These calculated values have been blurred a little, so none is exact

approximate HSE06 gives La substituting for Hf directly beside an interstitial H atom in polar orthorhombic HfO2 a binding energy with the Fermi level at mid-gap of 0.26 eV.
approximate HSE06 predicts that substitutional N on the O site as a nearest neighbour of Zr on the Al sublattice in α-Al2O3 has an energy gain upon N_O(-1) + Zr_Al(-1) → N_O–Zr_Al(-2) of -0.1 eV.
approximate HSE06 gives a nearest-neighbor pair of a F atom at an interstitial site and substitutional La on the Zr sublattice in monoclinic ZrO2 (remark: the host may rearrange around La_Zr–F_i(0); the host may rearrange around F_i(0); F_i can rearrange into a lower defect) a fixed-charge binding energy for La_Zr(0) + F_i(0) → La_Zr–F_i(0) of 2.34 eV.
approximate HSE06 predicts that one Li atom in place of a host Ga atom paired with a single Li interstitial at nearest-neighbour distance in beta-Ga2O3 [C2/m] has a binding energy (attraction positive) for Li_Ga(0) + Li_i(+1) → Li_Ga–Li_i(+1) of 0.76 eV.